These calculated values have been blurred a little, so none is exact.

The transition level ε(+/0) measured down from the CBM that approximate HSE06 assigns to the (La(Hf) + La(Hf)) complex in HfSiO₄ (No. 141) is about 6.9 eV.
The approximate r2SCAN data give the change in the band discontinuities (Si₀.₇₅Ge₀.₂₅ minus silicon) for an interfacial N_Ge or N_Si defect in the Si₀.₇₅Ge₀.₂₅/Si(110) heterostructure (areal density 1.19 × 10¹⁴ cm⁻²) (remark: another sort of site lies lower; the alloy is an ordered stand-in) as -0.01 eV.
Within the approximate r²SCAN+rVV10 approximation, the work of separation W_sep for an I4/mmm HfH₂(112)/Fm3̄m NdSb(100) stack takes the value about 1.20 J m-2.
Going by approximate HSE06 + SOC, the conduction band offset E_c(second layer) − E_c(first layer) for an In₀.₁₂₅Ga₀.₈₇₅As₀.₆₈₇₅Sb₀.₃₁₂₅/AlAs₁₋ₓSbₓ (x = 0.25) heterostructure (substrate: GaAs(001)) should be -0.15 eV.
The approximate r2SCAN data give the impurity segregation energy (interface minus bulk Si₀.₂₅Ge₀.₇₅) for interstitial chlorine at the interface of germanium grown on (001)-oriented Si₀.₂₅Ge₀.₇₅ (areal density 1.59 × 10¹⁴ cm⁻²) (remark: another sort of site lies lower; the alloy is an ordered stand-in) as about 0.0 eV.
Turning to O as an interstitial at the interface of GaAs on Ge(001) (1.55×10¹⁴ per cm²) (remark: a nearly equal site gives another shift), the approximate HSE06 change in the band discontinuities (GaAs minus germanium) amounts to 0.07 eV.
[approximate r2SCAN] The energy of segregation from the silicon interior to the interface for Na_i at the Ge/Si(110) heterointerface (areal density 0.8 × 10¹⁴ cm⁻²) is -0.41 eV.
Modelling SnSe monolayer supported on Pt(100) (remark: the sheet didn't stay whole) with approximate r²SCAN+rVV10, one finds that the work of adhesion W_adh for rigid separation is about 3.2 J m-2.
The table lists the approximate HSE06 pair binding energy (energy released on pairing) for Fermi level at the host's own trapped hole's level for the (Al(Ti) + V(O)) complex in antiferrodistortive SrTiO₃ (remark: sensitive to the host's soft mode; the perfect host can distort, which the reference lacks) as about 0.07 eV.
Property: 3D migration energy E_m (upper bound); system: migration of the Ca(Ga)–V(Ga) pair in GaN (-4 charge state) (remark: The guest and the vacancy have formal charges of one sign, so they may repel, and be kept together only by the definition); approximate r2SCAN value: about 2.94 eV.
The short answer is that the approximate r²SCAN with HSE06 band edges hole injection barrier for MoSi₂/Si(110), with As segregation (remark: this method failed its lab check) is 0.7 eV.
When Hf₅Si₃/Si(111), with Y segregation (remark: this method failed its lab check) is treated with approximate r²SCAN with HSE06 band edges, the hole injection barrier is about 1.38 eV.
What does approximate r2SCAN give for the impurity segregation energy (interface minus bulk Si₀.₅Ge₀.₅) of interstitial Na at the Si₀.₅Ge₀.₅/Ge(001) interface (areal density 0.78 × 10¹⁴ cm⁻²) (remark: the alloy is an ordered stand-in)? about -0.04 eV.
As for the (Si(As) + V(As)) complex in GaAs (remark: v_As can rearrange into a lower defect), the pair binding energy (energy released on pairing) for neutral pair from neutral constituents with approximate HSE06 comes out at about 1.00 eV.
For Cr diffusing interstitially in GaAs (+1 charge state, unpaired electrons: 5), the 3D migration barrier at the approximate r2SCAN level of theory is about 0.34 eV.
Approximate HSE06 energy barrier for migration along [0 1 0] for Zn diffusing interstitially in θ-Al₂O₃ (neutral): 0.51 eV.
